formula & space group & theory & shear modulus [GPa] \\
\hline
KRb2V2O6 & Cc & ML-r2SCAN+U & 17.9 \\
Sn$_{3}$FeLi$_{6}$Te$_{3}$Se$_{7}$ & Cc & ML-r2SCAN & 11.3 \\
Y2GeSe & I41/amd & ML-r2SCAN+rVV10 & 52 \\
Co$_{4}$KO$_{8}$ & P6$_{3}$/mmc & ML-r2SCAN & 32.3 \\
BaAs$_{2}$O$_{6}$ & Cm & ML-r2SCAN & 31.3 \\
YSb$_{3}$As$_{4}$Ru$_{3}$ & Imm2 & ML-r2SCAN & 77 \\
SrCa$_{7}$Ni$_{7}$B$_{8}$Pd & P2$_{1}$/m & ML-r2SCAN+rVV10 & 37.5 \\
Sc12Ni5Pb & Immm & ML-r2SCAN & 32.2 \\